Rough figures, taken from calculations and perturbed at random

Crystal & System & Theory & Transition level ε(-/2-) measured down from the CBM [eV] \\
\hline
tetragonal rutile O₂Sn & (Ga_Sn + In_Sn) complex & approximate HSE06 hybrid DFT & 1.1 \\